Estimates for ideal, clean interfaces

Within ML-r2SCAN+rVV10, the Pca21 CoAsS(010)/Cmcm AgCuS(010) interface is found to have a W_sep of 1.1 J/m2.
Within ML-r2SCAN+rVV10, the Cmcm FeAl6(111)/Pm-3n V3Sb(100) interface is found to have a W_sep of 3.62 J/m2.
the P21/c Pb2O3(10-1)/Cmcm KCuO2(010) interface was studied in ML-r2SCAN+rVV10, where its W_sep equals 0.4 J/m2.
Within ML-r2SCAN+rVV10, P-3m1 Sm2O2S(0001) on P21 Te2O5(001) is found to have a W_sep of 1 J/m2.
Cmcm YGe3(010) on Imma BaPbO3(121) was studied in ML-r2SCAN+rVV10 (remark: this method failed a lab check: work of separation), where its W_sep equals 4.51 J/m2.
Within ML-r2SCAN+rVV10, Im-3m Na(100) on Im-3m K(110) is found to have a W_sep of 0.32 J/m2.
Within ML-r2SCAN+rVV10, the P63/mmc Nb4AlC3(0001)/P6/mmm YSi2(11-20) interface is found to have a W_sep of 3.21 J/m2.
Within ML-r2SCAN+rVV10, the P63mc AlN(11-20)/R-3m MgB9N(0001) interface is found to have a W_sep of 2.4 J/m2.
Within ML-r2SCAN+rVV10, Pm-3m YZn(110) on Fm-3m Ni(100) is found to have a W_sep of 3.92 J/m2.
Within ML-r2SCAN+rVV10, the P-3m1 HfS2(0001)/F-43m BP(111)B interface is found to have a W_sep of 0.4 J/m2.
the Pm-3m ErMg(111)/P-3c1 Mg4Nb2O9(0001) interface was studied in ML-r2SCAN+rVV10 (remark: this method failed a lab check: work of separation), where its W_sep equals 2.27 J/m2.
the P21/c LaTaO4(001)/R-3m CaCN2(01-12) interface was studied in ML-r2SCAN+rVV10, where its W_sep equals 1.31 J/m2.
Within ML-r2SCAN+rVV10, the Im-3m Mo(111)/P63/mmc TlInS2(0001) interface (remark: this method failed a lab check: work of separation) is found to have a W_sep of 1.32 J/m2.
P4/mmm NbRu(111) on Fm-3m KF(100) was studied in ML-r2SCAN+rVV10 (remark: this method failed a lab check: work of separation), where its W_sep equals 0.93 J/m2.
the P6/mmm AlB2(0001)/Pm-3m TiRe(110) interface was studied in ML-r2SCAN+rVV10, where its W_sep equals 5.39 J/m2.
the Fm-3m HfN(100)/Cmce P(010) interface was studied in ML-r2SCAN+rVV10 (remark: this method failed a lab check: work of separation), where its W_sep equals 1.46 J/m2.
Within ML-r2SCAN+rVV10, Li(110) on a fluorite-structured CaF2(110) substrate (remark: this method failed a lab check: a work of adhesion's change between two substrates) is found to have a W_sep of 0.78 J/m2.
Within ML-r2SCAN+rVV10, the P4/nmm ZrSiS(001)/P42/nmc HfO2(001) interface (remark: this method failed a lab check: work of separation) is found to have a W_sep of 1.79 J/m2.
Ta(110) on a CrB-structured YSi(010) substrate was studied in ML-r2SCAN+rVV10 (remark: this method has passed no lab check, and failed one on pairs that react), where its W_sep equals 2.45 J/m2.
the P63/mmc SrCuAs(10-10)/Pca21 PtGeSe(010) interface was studied in ML-r2SCAN+rVV10, where its W_sep equals 1.04 J/m2.
Within ML-r2SCAN+rVV10, the P-1 Ca2V2O7(001)/P2/c LuTaO4(010) interface is found to have a W_sep of 0.79 J/m2.
Within ML-r2SCAN+rVV10, the Fm-3m GeTe(110)/P-3m1 SrMg2Bi2(0001) interface is found to have a W_sep of 0.59 J/m2.
Within ML-r2SCAN+rVV10, Fm-3m YH2(110) on Fm-3m InTe(111) is found to have a W_sep of 1.55 J/m2.
Within ML-r2SCAN+rVV10, the I41/amd WB(001)/Pnma CoB(001) interface is found to have a W_sep of 4.73 J/m2.